Predictions of a model fitted to DFT

When Ba₃InN₃ in R-3, No. 148 is calculated with ML-r²SCAN, the r2SCAN electronic dielectric constant is 7.4.
When Ti₃Co on top of a-SiO₂ is calculated with ML-r²SCAN (remark: a learned potential made the glass), the unrelaxed W_sep is 3.0 J/m².
We ran ML-r²SCAN+U on Sr₃Mn₂PuO₉ in C2/m, No. 12 and found that its shear modulus is 83 GPa.
When Nd₄N₂Se₃ in C2/c, No. 15 is calculated with ML-r²SCAN+rVV10 (remark: without LO-TO splitting), the highest-frequency Γ mode without LO–TO splitting is 592 1/cm.
We ran ML-HSE on AcNbNi₄₇Ge₁₉ in I4/mmm, No. 139 and found that its estimated energy gap is 0.0 eV.
We ran ML-r²SCAN+rVV10 on PdGeS3 in P63mc and found that its estimated energy gap is 1.1 eV.
We ran ML-r²SCAN on PbZrS₃ in Pnma, No. 62 and found that its ε∞ is 8.
When orthorhombic BaPdS₂(110)/cubic CsF(100) is calculated with ML-r²SCAN+rVV10 with HSE06 band edges, the valence band discontinuity ΔEv (positive if higher in BaPdS₂) is 4.0 eV.
When InWO4 in P21/c is calculated with ML-HSE, the ε∞ is 6.2.
When a-Si₀.₆₄Sr₀.₂₄Ti₀.₀₈Zr₀.₀₄OxNy (N/(N+O) = 0.37) is calculated with ML-HSE (remark: a learned potential made the glass), the estimated Eg (with band tails) is 3.4 eV.
When Si₂GeS₂ in R-3m, No. 166 is calculated with ML-r²SCAN and r²SCAN+rVV10, the ε∞ is 9.
When Ge2O3F2 in P-1 is calculated with ML-HSE, the estimated energy gap is 4.0 eV.